Neural-network predictions for materials that may not exist.

## orthorhombic Ir2RuNi2 (No. 71)
ML-DFT-r2SCAN results
net magnetization: 0.007 Bohr magnetons per atom

## tetragonal ordered CuTe0.8S0.2 (No. 119)
ML-r²SCAN+rVV10 results
largest phonon DOS gap: 53 cm⁻¹

## monoclinic Sn2La2N2As (No. 12)
ML-r²SCAN+rVV10 results
√⟨v_F²⟩: 5.03 ×10⁵ m/s

## tetragonal Co2Mn2Hf2GeSi (No. 115)
ML-DFT-r2SCAN results
mean sound speed: 3.56 km s⁻¹

## monoclinic CuNa5Si3O9 (No. 14)
ML-r²SCAN shifted to the HSE06 gap results
refractive index along the c axis at 589 nm: 1.59

## cubic AuCuMgSc (No. 216)
ML-DFT-r2SCAN results
negative of the ratio of the real to the imaginary part of the permittivity at 633 nm: 1.14

## Sn(OH)F (R3m)
ML-r²SCAN+U+rVV10 shifted to the HSE06 gap results
Abbe coefficient: 20.6

## hexagonal V2Ga3Ge10Pt6 (No. 194)
ML-DFT-r2SCAN results
cohesion energy: 4.66 eV atom⁻¹